Machine-learning estimates, not calculations

We ran ML-r2SCAN+rVV10 on I4/mcm CoSn2(110) on R-3m NaN3(11-20) (remark: this method failed a lab check: work of separation) and found that its interface separation energy is 0.4 J/m².
When the Co2FeAl(100)/RbF(100) interface is calculated with ML-r2SCAN+rVV10 (remark: this method failed a lab check: work of separation), the interface separation energy is 0.4 J/m².
We ran ML-r2SCAN+rVV10 on the PaN(111)/Pt(111) interface and found that its interface separation energy is 6 J/m².
We ran ML-r2SCAN+rVV10 on Fm-3m Au(110) on I4/mmm ZrAl3(101) and found that its interface separation energy is 3.5 J/m².